Values estimated by a neural network for possibly hypothetical materials (not first-principles results).

[ML-r²SCAN] interface between Ta and InP(001): interface energy = -0.46 J/m²
[ML-r²SCAN] interface between Ti5Ge3 and CdTe(110): interface energy = 0.84 J/m²
[ML-r²SCAN] interface between ZrPt3 and GaSb(001): interface energy = 0.71 J/m²
[ML-r²SCAN] interface between ZrW2 and Si(110): interface energy = -0.05 J/m²